Estimates for ideal, clean interfaces

hexagonal Ta₃AlC₂ (0001) with a cubic ScPt₃ (111) overlayer by ML-r2SCAN+rVV10 => ideal work of separation 4.9 J/m^2
β′-NbRu (110) with a hexagonal Ti (0001) overlayer by ML-r2SCAN+rVV10 => ideal work of separation 4.9 J/m^2